Surrogate-model predictions

compound & system & theory & remark & transition level below conduction band (+3/+2) [eV] \\
\hline
wurtzite AlN & Be$_\text{i}$–Nb$_\text{Al}$ complex & ML-predicted HSE06 & shallow levels aren't counted & 3.37 \\